Neural-network predictions for materials that may not exist.

ML-r2SCAN on a learned potential's paths run on Ba2AgAu6Bi (space group C2/m), gold vacancy (Vac_Au) diffusion, path: the easiest finished: migration barrier = 0.51 eV
ML-r2SCAN run on Rh2As (space group P-62m) finished: plasma frequency = 2.97 eV
ML-r2SCAN run on B impurity in Au at T = 850 K finished: free energy of segregation to grain boundaries = -0.22 eV
ML-r2SCAN run on Pd4CuAg3 (space group I4/mmm) finished: bulk modulus = 147 GPa
ML-r2SCAN run on amorphous Si68Ta24Sr8 oxide (remark: a learned potential made the glass) finished: estimated gap with tail states = 3.97 eV
ML-r2SCAN+D3 run on melt-quenched amorphous Se0.73S0.27 (remark: a learned potential made the glass) finished: estimated gap without tail states = 1.82 eV
ML-r2SCAN+rVV10 run on Mg(0001) on Mo5Si3(101) (W5Si3 structure) (remark: this method failed a lab check) finished: work of separation = 2.39 J/m²
ML-r2SCAN run on ordered Mg0.25Zn0.75O (space group Cm) finished: electronic permittivity by r2SCAN = 3.81
ML-r2SCAN+rVV10 run on C17H14I2O4 (space group P-4m2) finished: hole mass = 6.9 m_e
ML-DD-RSH-CAM run on Sr2Zr3O8 (space group C2/m), Al_Sr (remark: further charges may be stable) finished: transition level above valence band (0/-1) = 6.36 eV
ML-r2SCAN+rVV10 with HSE06 band edges run on Ir(110)/monolayer Bi2Te3 junction (remark: this method failed a lab check) finished: electron barrier = -0.52 eV
ML-r2SCAN+rVV10 run on Rb4Na2InGaBi4 (space group Pm) finished: estimated band gap = 0.26 eV
ML-r2SCAN+rVV10 with HSE06 band edges run on KF(100) (Fm-3m)/Sb2Se3(100) (Pnma) finished: valence offset (film less substrate) = -2.77 eV
ML-r2SCAN run on K6Ag6BrF23 (space group Fmm2) finished: estimated band gap = 1.15 eV
ML-r2SCAN run on Y2PtGe2 (space group C2/m) finished: estimated band gap = 0.00 eV
ML-r2SCAN run on RbLa2CuS4 (space group Cmcm) finished: estimated band gap = 1.27 eV